Task: estimate the ML-r²SCAN+rVV10 result for ordered BaSe₀.₅S₀.₅ (No. 26).
Answer: ε_s 12.3

Q: What does ML-r²SCAN+U give for V₂MoO₅ (No. 9) (T = 300 K)?
A: The lattice thermal conductivity κ_pure of isotopically pure material is 12.1 W/(m K).

Task: estimate the ML-r2SCAN result for AgMg₂InO₄ (No. 139).
Answer: estimated band gap 0.35 eV

Task: estimate the ML-r²SCAN+rVV10 result for amorphous Zn61Zr24Co15 oxide (remark: a learned potential made the glass).
Answer: ρ 5.56 g/cm^3

Task: estimate the ML-r2SCAN result for Ru as a dilute alloying solute in Pd (palladium).
Answer: enthalpy of solution from the pure element 0.49 eV

Q: What does ML-r²SCAN+U give for Ra8Ga8O19 (C2/m)?
A: The bulk modulus B_0 is 81 GPa.

Task: estimate the ML-r²SCAN+rVV10 result for the (112̄0) surface of ordered MgTe₀.₇₅S₀.₂₅ (No. 156).
Answer: ionization potential (IP) 5.99 eV

Q: What does ML-r²SCAN with HSE06 band edges give for substitutional cobalt on the zinc site (Co(Zn)) in Cu₂ZnGeSe₂S₂ (No. 31) (at the chemical potential limit most favorable to the defect) (remark: further charges may be stable)?
A: The formation energy (E_F = E_g/2) is 0.22 eV.

Q: What does ML-r2SCAN give for RhSn₂ (No. 225)?
A: The shear modulus μ is 32.5 GPa.

Q: What does an ML model of the study of adsorption in HSE06+D4 (starting from r²SCAN's structures) give for the (0001) surface of SmSc₂N₃ (No. 164)?
A: The HSE06-D4 E_ad of H is -1.01 eV.

Task: estimate the ML-r²SCAN with HSE06 band edges result for Hf₂Si/AlGaAs₂(110) (remark: this method failed a lab check).
Answer: n-type SBH 0.71 eV

Task: estimate the ML-r2SCAN result for Mg4B6O12Te (I-43m).
Answer: shear modulus μ 77 GPa

Task: estimate the ML-r²SCAN+rVV10 with HSE06 band edges result for Mg(0001) in contact with ZnF₂(110).
Answer: n-type SBH 0.60 eV

Task: estimate the ML-r²SCAN+rVV10 with HSE06 band edges result for monolayer SnSe2 on Ca2N (remark: this method failed a lab check).
Answer: n-type SBH 0.00 eV

Task: estimate the ML-r²SCAN+rVV10 with HSE06 band edges result for I-42d CuAlS2(101) on P42/nmc HfO2(001).
Answer: valence band lineup (film measured from the substrate) 3.54 eV

Task: estimate the ML-HSE06 result for the (10-10) surface of Li3As (P63/mmc) (from the bulk band edges).
Answer: ionization potential (IP) 3.27 eV

Q: What does ML-r2SCAN give for MnRuPN (No. 129)?
A: The bulk modulus B_0 is 167 GPa.

Q: What does ML-r²SCAN+rVV10 give for paired Ba-on-Rh and Rh-on-Ba antisites in Ba₂RhNpS₆ (No. 12) (charge: 0)?
A: The antisite pair formation energy (nearby sites) is 3.66 eV.

Task: estimate the ML-r²SCAN+rVV10 result for amorphous Te-Si-Se (10 at.% Si and 10 at.% Se, balance Te) (remark: a learned potential made the glass).
Answer: Young's modulus E 17.7 GPa

Q: What does ML-r²SCAN+rVV10 give for amorphous Ta₀.₅₇Hf₀.₂₄Si₀.₁₁Ti₀.₀₈O₂.₂₉ (remark: a learned potential made the glass)?
A: The energy of formation is -3.19 eV atom⁻¹.

Task: estimate the ML-r²SCANh result for LiLu(CO₃)₂ (No. 2) (remark: without LO-TO splitting).
Answer: ω_max(Γ) 1567 cm⁻¹

Task: estimate the ML-r2SCAN result for a dilute Pd solute in Co (P63/mmc).
Answer: enthalpy of solution from the pure element 0.40 eV

Q: What does ML-r2SCAN give for YCoAl₅ (No. 123)?
A: The intraband plasma frequency is 4.58 eV.

Task: estimate the ML-r²SCAN+rVV10 result for Bi₃OTe₃ (No. 176).
Answer: intraband plasma frequency 3.22 eV

Task: estimate the ML-r²SCAN+rVV10 result for bilayer InGeTe3 (remark: this method failed a lab check).
Answer: work of separation 0.264 J/m2

Q: What does ML-r²SCAN+U give for Cu₃NiO₆ (No. 166)?
A: The bulk modulus B_0 is 140 GPa.

Q: What does ML-r2SCAN give for UHf4N6 (Cmcm)?
A: The shear modulus μ is 144 GPa.

Q: What does ML-HSE06 give for KLiZn₃O₄ (No. 8)?
A: The estimated band gap is 3.23 eV.

Q: What does ML-HSE06 with spin–orbit coupling give for the AlSb/HgMgS (Hg fraction 0.0625) interface grown on GaSb(001) (remark: this method failed a lab check)?
A: The valence band lineup (first layer measured from the second layer) is 2.10 eV.

Task: estimate the ML-r2SCAN result for the (2 0 3̄) surface of TlGaTe₂ (thallium gallium telluride) (No. 5).
Answer: ionization potential (IP) 5.13 eV

Q: What does ML-DD-RSH-CAM give for a phosphorus-on-arsenic antisite (P(As)) in B₄As₃P (No. 26) (remark: further charges may be stable)?
A: The donor level (0/+1) above E_v is 0.01 eV.

Task: estimate the ML-r²SCAN+rVV10 with HSE06 band edges result for R3̄m B₆O(011̄2) deposited on P6₃/m Si₃N₄(112̄0).
Answer: valence band lineup (film measured from the substrate) 1.37 eV